Pm-3n Mo3Ga(111) on I-42d CuGaTe2(110) / ML-r2SCAN+rVV10 with HSE06 band edges (remark: this method failed a lab check) / n-type SBH: 0.71 eV
Fm-3m YSb(100) on P4/mbm RbAlF4(001) / ML-r2SCAN+rVV10 with HSE06 band edges (remark: this method failed a lab check) / n-type SBH: 5.31 eV
β-W(100)/rhombohedral MoS2(0001) interface / ML-r2SCAN+rVV10 with HSE06 band edges (remark: this method failed a lab check) / n-type SBH: 0.63 eV
NaCl-type NdS(100)/trigonal CaMg2N2(0001) interface / ML-r2SCAN+rVV10 with HSE06 band edges (remark: this method failed a lab check; 4f levels left out) / n-type SBH: 1.27 eV
tetragonal Nb5Si3(100)/defect chalcopyrite ZnAl2Se4(001) interface / ML-r2SCAN+rVV10 with HSE06 band edges (remark: this method failed a lab check) / n-type SBH: 1.30 eV
TaN(10-11) [P-62m]/cuprite Cu2O(110) interface / ML-r2SCAN+rVV10 with HSE06 band edges (remark: this method failed a lab check) / n-type SBH: 0.76 eV
rhombohedral Ti8C5(01-12)/orthorhombic AlGaN2(010) [wurtzite (10-10)] interface, fit 2 / ML-r2SCAN+rVV10 with HSE06 band edges (remark: this method failed a lab check) / n-type SBH: 1.65 eV
monoclinic MoO2(10-1)/tetragonal Cu2ZnGeSe4(101) interface / ML-r2SCAN+rVV10 with HSE06 band edges (remark: this method failed a lab check) / n-type SBH: 0.24 eV
Pm-3m NbIr3(100) on Fm-3m LiCl(100) / ML-r2SCAN+rVV10 with HSE06 band edges (remark: this method failed a lab check) / n-type SBH: 3.36 eV
tetragonal TiAl(110)/trigonal Pr2O2S(0001) interface / ML-r2SCAN+rVV10 with HSE06 band edges (remark: this method failed a lab check; 4f levels left out) / n-type SBH: 0.79 eV
delafossite PtCoO2(01-12)/L-Mg2NF(001) interface / ML-r2SCAN+rVV10 with HSE06 band edges (remark: this method failed a lab check) / n-type SBH: 2.23 eV
cubic Ir(111)/tetragonal CdGeAs2(110) interface / ML-r2SCAN+rVV10 with HSE06 band edges (remark: this method failed a lab check) / n-type SBH: -0.21 eV